# Properties predicted by machine learning for real and hypothetical materials (not calculations)

With ML-r2SCAN, we obtain for Tb2AuMg6Si4 [#166] a K0 of 71 GPa.
With ML-r2SCAN+U, we obtain for Ca2IrSbO6 [#11] a modulus of rigidity of 76 GPa.
With ML-r2SCAN+rVV10, we obtain for Cu(OPd)F [R3m] an estimated energy gap of 0.00 eV.
With ML-r2SCAN, we obtain for Fe3Pt on AlN(000-1) an areal energy density of the interface of 2.92 J/m^2.
With ML-r2SCAN+rVV10, we obtain for LiTl(111) on top of Ag5SbS4(110) (remark: this method failed a lab check) a work per unit area to separate the interface into two free surfaces of 1.19 J/m^2.
With ML-r2SCAN+rVV10, we obtain for amorphous 57ZnO-43HfO2 (mol%) (remark: a learned potential made the glass) a Young's modulus E of 114 GPa.
Calculations on V2Te9 [#2] with ML-r2SCAN+rVV10 (remark: without LO-TO splitting) yield a maximum zone-center phonon frequency (no LO-TO splitting) of 261 1/cm.
Calculations on BiSb [Fm-3m] with ML-r2SCAN+rVV10 yield a K0 of 51.0 GPa.
Calculations on Mo_Sb in IrSb3 (iridium triantimonide) [#204] with ML-r2SCAN with HSE06 band edges (remark: further charges may be stable) yield a (1+/0) defect level above the top of the valence band of 0.03 eV.
With ML-r2SCAN+rVV10, we obtain for neutral V_Cu in CeCuTe2 [#14] (Cu-rich) a formation enthalpy of 0.00 eV.
With an ML model of a learned potential, we obtain for a-Ge37Sb4Te59 a mass density (ρ) of 5.52 g cm⁻³.
Calculations on Pu3Bi2I5Br5Cl5 [#44] with ML-HSE06 yield an estimated energy gap of 2.69 eV.
With ML-r2SCAN, quasi-harmonic to first order, we obtain for Ti4Ta2N5 [C2/m] a r2SCAN-calculated average linear thermal expansivity at T = 300 K of 6.3 ppm/K.
With ML-HSE06, we obtain for V2Ga2Te2S3 [#64] an estimated energy gap of 1.52 eV.
Calculations on Tl2ZnPdF6 [P4/mmm] with ML-r2SCAN yield an electron effective mass of 1.11 m_0.
Calculations on Zr on S's site in MoSeS [P-3m1] with ML-HSE06 (remark: further charges may be stable) yield a (1+/0) defect level above the top of the valence band of 0.46 eV.
Calculations on the InxGa1−xP (x = 0.6875)/HgxMg1−xS (x = 0.5) heterojunction on a (001) GaAs substrate with ML-HSE06 + SOC (remark: this method failed a lab check) yield a barrier height for holes going from In0.6875Ga0.3125P to Hg0.5Mg0.5S of 0.88 eV.
With ML-r2SCAN, we obtain for a dilute Ta solute in La [P63/mmc] a dissolution energy from the elemental solute of 1.49 eV.
Calculations on the F-terminated diamond(001)/NiSi2 interface with ML-r2SCAN with HSE06 band edges (remark: this method failed a lab check) yield a ΦBn of 1.62 eV.
Calculations on Ag(111) on PbO(001) (litharge structure) with ML-r2SCAN+rVV10 with HSE06 band edges yield a ΦBn of 0.70 eV.
Calculations on Co2Mn3O9 [#2] with ML-r2SCAN yield a modulus of rigidity of 112 GPa.
Calculations on SrMg2ScAu4 [#10] with ML-r2SCAN+rVV10 yield a plasma energy of 4.93 eV.
Calculations on the (In_Mn + Mn_In) defect complex in MnIr9In2 [#123] (charge: 0) with ML-r2SCAN yield a site-exchange energy for two neighboring atoms of -0.18 eV.
With ML-r2SCAN+rVV10, we obtain for Sr2SeS [#129] a formation energy of -2.41 eV per atom.